A fitted model's guesses for real and hypothetical materials

We ran ML-r2SCAN+rVV10 with HSE06 band edges on Al on the Mg site in Mg₄Te₃S in Pmn2₁, No. 31 (at the chemical potential limit most favorable to the defect) (remark: further charges may be stable) and found that its energy of defect formation with the Fermi level at the gap centre is 0.08 eV. When a NaSbO₃/LaScO₃ heterostructure on CaTiO₃(001) is calculated with an ML model of a dielectric-dependent hybrid + spin-orbit coupling (remark: this method failed a lab check), the hole barrier from NaSbO₃ into LaScO₃ is -1.18 eV. When Ca7Hg(O2)8 in P21 is calculated with ML-r²SCAN, the predicted band gap is 2.22 eV. When amorphous Y2O3 on GaAs is calculated with ML-r2SCAN with hybrid band edges (remark: a learned potential made the glass; this method failed a lab check), the electron barrier from GaAs into Y₂O₃ is 1.66 eV. We ran ML-r²SCAN on the (102) surface of In3GaP4 in I-42m and found that its surface formation energy is 0.74 J/m^2. When CaP(101̄0) with a δ-NbN(100) overlayer is calculated with ML-r2SCAN+rVV10 with HSE06 band edges (remark: this method failed a lab check), the E_c − E_F at the interface is 0.37 eV. When Ge on B's site in Tm3B5O12 in Pmna (in the growth that favours it most) is calculated with ML-r2SCAN with HSE06 band edges (remark: further charges may be stable), the energy of defect formation with the Fermi level at the gap centre is 1.55 eV. We ran ML-r²SCAN on Ca2Hf3O8 in C2/m and found that its Tr(κ_L)/3 of the isotopically pure material at 300 K (BTE, r2SCAN functional) is 7.3 W/(m K). When (La₂O₃)₀.₂₉₉(HfO₂)₀.₄₇₂(Sc₂O₃)₀.₀₉(ZrO₂)₀.₁₃₉ glass is calculated with ML-r2SCAN with HSE06's shift (remark: a learned potential made the glass; this method failed a lab check), the predicted Tauc bandgap E_g is 5.36 eV. When an isolated Bi solute atom in Sn in I4₁/amd, No. 141 is calculated with ML-r²SCAN, the solution energy E_sol (elemental solute reference) is 0.23 eV. We ran ML-r2SCAN with HSE06 band edges on Cr on the Cu site in CuVO₃ in R3̄, No. 148 (remark: further charges may be stable) and found that its transition level ε(1+/0) measured from the VBM is 1.28 eV. We ran ML-r2SCAN+rVV10 on spinel Sc₂CdSe₄ (300 K) and found that its k_L (no isotope scattering) is 4.6 W/(m K).